Estimated by a model fitted to DFT

Q: What does ML-estimated r²SCAN+rVV10 give for Pa (110) (I4/mmm) on RbAgO (110) (I4/mmm) (remark: this method failed a lab check: work of separation)?
A: The work of separation is 3.6 J m⁻².